Cu2CoCl5 in Cm was studied in ML-HSE06, where its predicted band-gap energy equals 0.2 eV.

Within ML-r2SCAN+rVV10, amorphous N0.41Si0.32C0.27 (density 3.314 g/cm³) (remark: a learned potential made the glass) is found to have a modulus of elasticity of 343 GPa.

Within ML-r2SCAN+rVV10, bilayer Nb2GeSe4 (remark: this method failed a lab check) is found to have an interfacial work of separation of 0.34 J/m².

Within ML-r2SCAN+rVV10, P4/nmm NdOCl(001) on Pm-3m BaZrO3(100) (remark: this method failed a lab check) is found to have a separation work of 0.5 J/m².

Nb4Pd in Fmmm was studied in ML-r2SCAN, where its shear elastic modulus equals 48 GPa.

Within ML-r2SCAN, an isolated Mg solute atom in Ge in Fm-3m, no. 225 is found to have a solution energy relative to the elemental solute of 0.4 eV.

B-terminated MgB2(0001) with a TiAl(101) overlayer was studied in ML-r2SCAN+rVV10 (remark: this method failed a lab check), where its ideal work of separation (W_sep) equals 5.6 J/m².

Within ML-r2SCAN+rVV10 with HSE06 band edges, F on S's site in HgCdSeS in R3m (remark: further charges may be stable) is found to have a (1+/0) donor level above the valence band of 0.7 eV.